Estimates, from a fitted model

Columns: ML-estimated electron effective mass [m₀]; ML-estimated bulk modulus [GPa]; ML-estimated rigidity modulus [GPa]
Ga5AgS8 = 0.26, 48.5, 23
BaSr3As2.6 (barium strontium arsenide) = 0.55, 33.9, 20
Ba0.4Sr0.75In1.7Sn0.15O4 = 0.32, 125, 54
In0.1Ga0.9Sb (indium gallium antimonide) = 0.031, 55, 31
Cu0.96K0.04In5S8 (copper potassium indium sulfide) = 0.19, 66, 24
Ti0.045Y1.1Sn0.405Cd1.45O4 = 0.36, 146, 56
ScI2 (scandium iodide) = 2.0, 21.0, 12
KBi3Au3IBr18 = 2.3, 13.7, 5.6
Zn2Si0.46Ge0.54O4 = 0.37, 125, 37
Zn3InGaSe6 (zinc indium gallium selenide) = 0.15, 46.9, 23
Ca0.9Ni0.1F2 (calcium nickel fluoride) = 13, 85, 44
Rb2MoTeO6 = 3.0, 29.2, 16